Surrogate-model predictions for known or invented materials

We ran ML-HSE06 on a learned potential's paths on V_Dy migration in rhombohedral Dy3CrO6 (R-3, no. 148) (ion charge: 2, path: the easiest) and found that its E_m is 2.46 eV.
We ran ML-r2SCAN on a learned potential's paths on V_Fe migration in L12 Fe3Ge (path: the easiest) and found that its E_m is 1.04 eV.
When V_Ga migration in trigonal HfGa4C4 (P321, no. 150) (path: the easiest) is calculated with ML-r2SCAN on a learned potential's paths, the E_m is 1.14 eV.
When interstitial vanadium diffusion in monoclinic BaPuV2O8 (C2/m, no. 12) (ion charge: 2, path: the easiest) is calculated with ML-HSE06 on a learned potential's paths, the E_m is 1.33 eV.
We ran ML-HSE06 on a learned potential's paths on interstitial H diffusion in monoclinic Gd(HF)(BF4)2F (P21/m, no. 11) (ion charge: 1, path: the easiest) and found that its E_m is 0.31 eV.
When interstitial Al diffusion in orthorhombic Li5AlS4 (Pnma, no. 62) (ion charge: 1, path: the easiest) is calculated with ML-HSE06 on a learned potential's paths, the E_m is 0.73 eV.
We ran ML-r2SCAN+U on a learned potential's paths on V_F migration in rhombohedral LiLa3Al6Pd6O21(BO3)3F (R3m, no. 160) (ion charge: -1, path: the easiest) and found that its E_m is 4.35 eV.
We ran ML-HSE06 on a learned potential's paths on V_Cd migration in tetragonal ordered CdTe0.5Se0.5 (P-4m2, no. 115) (ion charge: 2, path: the easiest) and found that its E_m is 0.83 eV.
We ran ML-r2SCAN on a learned potential's paths on interstitial Sr diffusion in orthorhombic Sr5TaN5 (Pbcm, no. 57) (ion charge: 2, path: the easiest) and found that its E_m is 0.36 eV.
When V_Al migration in monoclinic AlNbO4 (P2/c, no. 13) (ion charge: 3, path: the easiest) is calculated with ML-r2SCAN on a learned potential's paths, the E_m is 2.21 eV.
We ran ML-r2SCAN on a learned potential's paths on V_W migration in cubic W7Pt (Im-3m, no. 229) (path: the easiest) and found that its E_m is 1.96 eV.
We ran ML-r2SCAN on a learned potential's paths on V_N migration in monoclinic La4N2S3 (C2/m, no. 12) (ion charge: -3, path: the easiest) and found that its E_m is 1.40 eV.
When interstitial Al diffusion in tetragonal ordered Ga0.5Al0.5P (P-4m2, no. 115) (ion charge: 3, path: the easiest) is calculated with ML-HSE06 on a learned potential's paths, the E_m is 1.29 eV.
When V_Mg migration in monoclinic Ba2MgWO6 (P21/c, no. 14) (ion charge: 2, path: the easiest) is calculated with ML-r2SCAN on a learned potential's paths, the E_m is 3.65 eV.
We ran ML-r2SCAN on a learned potential's paths on V_O migration in cubic MgMoO4 (Im-3, no. 204) (ion charge: -2, path: the easiest) and found that its E_m is 0.71 eV.
We ran ML-HSE06 on a learned potential's paths on V_In migration in tetragonal InSbS4 (I-4, no. 82) (ion charge: 3, path: the easiest) and found that its E_m is 1.07 eV.
When V_Ba migration in triclinic Ba10TaP6F7 (P-1, no. 2) (ion charge: 2, path: the easiest) is calculated with ML-HSE06 on a learned potential's paths, the E_m is 0.96 eV.
We ran ML-r2SCAN+rVV10 on a learned potential's paths on V_Ag migration in tetragonal Ag2AlBTe4 (I-4, no. 82) (ion charge: 1, path: the easiest) and found that its E_m is 0.44 eV.
When interstitial Ag diffusion in monoclinic Ag2GeS3 (Cc, no. 9) (ion charge: 1, path: the easiest) is calculated with ML-HSE06 on a learned potential's paths, the E_m is 0.10 eV.
We ran ML-HSE06 on a learned potential's paths on V_In migration in monoclinic Rb2In2AsP (C2/m, no. 12) (ion charge: 2, path: the easiest) and found that its E_m is 1.12 eV.
We ran ML-HSE06 on a learned potential's paths on interstitial Y diffusion in orthorhombic La2YScS6 (C2221, no. 20) (ion charge: 1, path: the easiest) and found that its E_m is 1.35 eV.
We ran ML-r2SCAN on a learned potential's paths on interstitial Ca diffusion in cubic MnCa3 (Pm-3m, no. 221) (path: the easiest) and found that its E_m is 0.08 eV.
When V_Te migration in tetragonal La2Te3 (I-42d, no. 122) (ion charge: 2, path: the easiest) is calculated with ML-r2SCAN+rVV10 on a learned potential's paths, the E_m is 0.88 eV.
When V_H migration in monoclinic C7H5AgN2 (P21/c, no. 14) (ion charge: 2, path: the easiest) is calculated with ML-HSE06 on a learned potential's paths, the E_m is 0.81 eV.